Estimated by a model fitted to DFT

| Compound | Functional | Remark | Work of separation (WoS) [J m⁻²] |
|---|---|---|---|
| P63mc BeO(10-10) on Pnma LaAsTe(001) | ML-estimated r²SCAN+rVV10 | - | 0.91 |
| cubic Ni3Ge(100)/tetragonal InGaSb2(100) [zincblende (110)] | ML-estimated r²SCAN+rVV10 | this method failed a lab check: work of separation | 2.9 |
| tetragonal Fe2B(001)/orthorhombic Ba2ZnSb2(010) | ML-estimated r²SCAN+rVV10 | this method failed a lab check: work of separation | 1.45 |
| C15 YRh2(100)/cubic RbI(100) | ML-estimated r²SCAN+rVV10 | this method failed a lab check: work of separation | 0.77 |
| fcc Rh(100)/trigonal HfSe2(0001) | ML-estimated r²SCAN+rVV10 | this method failed a lab check: work of separation | 1.47 |
| P63/mmc MoSe2(0001) on Fddd BaAu2P4(011) | ML-estimated r²SCAN+rVV10 | - | 0.36 |
| tetragonal Hf2Si(001)/hexagonal Nb2AlC(0001) | ML-estimated r²SCAN+rVV10 | - | 4.34 |
| Pnma Pd3B(010) on P4/mbm Hf3Ge2(110) | ML-estimated r²SCAN+rVV10 | - | 4.13 |